Cu2SeO3 (P-3) was studied in ML-r2SCAN, where its vib. free energy (600 K) equals -104 meV/atom.
Within ML-r2SCAN+rVV10, hexagonal LaAuAs (P63/mmc, hexagonal) is found to have a shear wave velocity of 2.1 km s⁻¹.